Estimates, from a fitted model

Columns: ML-estimated lattice constant a [Å]; ML-estimated modulus of compression [GPa]
Sr₁₃Ge₆Sn₈As₂₂ (I-42m) | 8.72, 45
K₆SI₄ (P4/mnc) | 10.32, 14
calcium magnesium niobium oxide Ca₃MgNb₂O₉ (P-3m1) | 5.373, 140
intermetallic Ni₂AgPb (F-43m) | 6.068, 110
GeBiSnSe₄ (R-3m) | 4.132, 42
EuGe2Au2 (I4/mmm) | 4.427, 80
KAu (Pm-3m) | 4.136, 21
intermetallic Nd₀.₉₉Gd₀.₀₁Cd (Pm-3m) | 3.841, 51
intermetallic YbRh₁.₉In₀.₁Al₂ (I4/mmm) | 5.364, 140
Sr2Cd3Cu9As7 (P-6) | 10.29, 76
sodium zinc iron fluoride NaZnFeF₆ (P321) | 6.71, 54
Mn0.5Fe0.5Si0.6 (P63/mcm) | 6.64, 150
PH₆AgC₄N₂F₆ (Pa-3) | 9.82, 14
BiZnSbTe₄ (R-3m) | 4.381, 34
cesium magnesium bromide CsMgBr₃ (P6₃/mmc) | 7.64, 14
dysprosium cobalt arsenide DyCoAs (P-62m) | 5.625, 110
NdZn₃Os₄O₁₂ (Im-3) | 9.22, 200
InKS₃O₈ (P3m1) | 6.35, 21
lanthanum bismuth arsenide La₂BiAs (P4/nmm) | 5.540, 64
GaAuSe2 (R-3m) | 5.680, 42
Cu2PdSn (Fm-3m) | 6.38, 130
strontium holmium titanium oxide Sr₆Ho₂Ti₄O₁₇ (P6₃/mmc) | 5.516, 140
Ni₃Si₂S₂ (R-3m) | 5.805, 110
Eu2.95La0.05Al12Rh4 (P63/mmc) | 8.80, 110
BaFeO₂.₅₂S₀.₁ (Pm-3m) | 4.523, 110
lithium titanium bismuth oxide LiTi₂BiO₆ (R3c) | 5.234, 110
lead lanthanum palladium oxide PbLa₂PdO₅ (P4/mbm) | 6.96, 120
As₃Ca₅ClO₁₂ (P6₃/m) | 10.24, 80
Zn₃Te₂F₂ (I2₁3) | 8.06, 47
Gd0.5Hf4.5Ga0.53Sn3 (P63/mcm) | 7.86, 110
Nb₆SbCl₁₄ (Pn-3) | 9.98, 37
CsTmO2 (P63/mmc) | 3.491, 90